{"compound": "Al₅V₂₄In₄₉", "space_group": "Cm", "method": "ML-r2SCAN+D4", "predicted band gap [eV]": 0.0}
{"compound": "Er₂ThCl₆", "space_group": "R3̄", "method": "ML-r2SCAN+rVV10", "remark": "4f levels left out", "predicted band gap [eV]": 0.7}
{"compound": "Pt₈Ge₅Te₃S₈", "space_group": "P1", "method": "ML-r2SCAN meta-GGA", "predicted band gap [eV]": 0.3}
{"compound": "La₃Ir₂Au₄", "space_group": "C2/m", "method": "ML-r2SCAN meta-GGA", "predicted band gap [eV]": 0.0}
{"compound": "SrLaZnSbO₆", "space_group": "P1̄", "method": "ML-r2SCAN meta-GGA", "predicted band gap [eV]": 3.3}
{"compound": "CrTa₃₁N₁₆", "space_group": "Pm", "method": "ML-r2SCAN meta-GGA", "predicted band gap [eV]": 0.0}
{"compound": "Mn₂Se₂S", "space_group": "R3̄m", "method": "ML-r2SCAN+rVV10", "predicted band gap [eV]": 0.0}
{"compound": "LaTiSiO4N", "space_group": "Cc", "method": "ML-r2SCAN meta-GGA", "predicted band gap [eV]": 2.4}
{"compound": "Rb2MgZr7As2O21", "space_group": "P-1", "method": "ML-r2SCAN+rVV10", "predicted band gap [eV]": 3.9}
{"compound": "RuTi3C2Sb2", "space_group": "P3m1", "method": "ML-r2SCAN meta-GGA", "predicted band gap [eV]": 0.0}
{"compound": "Ga₄As₄O₁₁", "space_group": "P1", "method": "ML-r2SCAN+rVV10", "predicted band gap [eV]": 3.2}
{"compound": "Ba₃Y₄V₂IrPt₂", "space_group": "Cmcm", "method": "ML-r2SCAN meta-GGA", "predicted band gap [eV]": 0.0}
{"compound": "NiIrPdAl", "space_group": "F4̄3m", "method": "ML-r2SCAN meta-GGA", "predicted band gap [eV]": 0.0}
{"compound": "KCaScCl₆", "space_group": "P3̄1c", "method": "ML-r2SCAN+rVV10", "predicted band gap [eV]": 4.6}
{"compound": "Ni3CuC", "space_group": "Pm-3m", "method": "ML-r2SCAN meta-GGA", "predicted band gap [eV]": 0.0}
{"compound": "CaMg₂P₂", "space_group": "P3̄m1", "method": "ML-r2SCAN meta-GGA", "predicted band gap [eV]": 1.8}